Estimated by a model fitted to DFT

rutile titania, migration of the molybdenum interstitial, 6+ charge state / ML-predicted DFT-HSE06 / migration barrier 1.29 eV
α-aluminium oxide, defect pair of aluminum-site iron and interstitial carbon (Fe_Al–C_i) / surrogate DFT-HSE06 (remark: shallow levels aren't counted) / (0/+) defect level above the top of the valence band 3.5 eV
zirconium orthosilicate [I41/amd, tetragonal], defect pair of antisite silicon on the oxygen sublattice and a zirconium vacancy (Si_O–V_Zr) / ML-DFT-HSE06 (remark: shallow levels aren't counted) / (0/2+) defect level above the top of the valence band 3.14 eV
beta-gallia, defect pair of gallium-site magnesium and interstitial carbon (Mg_Ga–C_i) / ML-estimated DFT-HSE06 / association energy (energy cost of separating the pair) for Mg_Ga^{-} + C_i^{+} -> (Mg_Ga–C_i)^{0} 0.63 eV